Surrogate-model predictions for materials that may not exist (not calculations).

When Al on Ge's site in CaGe4O9 (P321) is calculated with ML-HSE06 (remark: further charges may be stable), the (0/-1) defect level below the bottom of the conduction band is 3.92 eV.